| Crystal | Symmetry | Theory | Formation energy per atom including spin-orbit coupling [eV atom⁻¹] |
|---|---|---|---|
| Ba$_8$Ca$_4$La$_2$Ga$_3$Au$_3$ | I-4m2, no. 119 | ML-r²SCAN | -0.4 |
| Ag2BiF8 | C2/m | ML-r²SCAN+rVV10 | -1.7 |
| CrGe$_2$Te$_2$Se$_4$ | P1, no. 1 | ML-r²SCAN+rVV10 | -0.3 |
| HfRhIn | P-62c, no. 190 | ML-r²SCAN | -0.7 |
| Sc$_5$Bi$_6$Ga | Immm, no. 71 | ML-r²SCAN | -0.6 |
| yttrium oxytelluride (Y$_2$O$_2$Te) | I4/mmm, no. 139 | ML-r²SCAN | -3.2 |
| TiHgGe | Ima2, no. 46 | ML-r²SCAN | -0.2 |
| GaAgZn6 | C2/m | ML-r²SCAN | 0.0 |